Rough figures, taken from calculations and perturbed at random

- rutile GeO2 (space group P42/mnm), F on O's site next to N on O's site: approximate hybrid DFT (HSE06) (+1/0) CTL above the VBM 1.81 eV
- magnesia (space group Fm3̄m, no. 225), lithium at the magnesium position next to aluminum at the magnesium position (Li_Mg–Al_Mg): approximate hybrid DFT (HSE06) (+1/0) CTL above the VBM 0.41 eV
- hafnium orthosilicate (space group I4₁/amd, no. 141), oxygen vacancy next to boron at the silicon position (V_O–B_Si): approximate hybrid DFT (HSE06) (+1/0) CTL above the VBM 4.62 eV
- α-aluminium oxide, nitrogen at the oxygen position next to carbon at the aluminum position (N_O–C_Al): approximate hybrid DFT (HSE06) (0/-2) CTL above the VBM 5.26 eV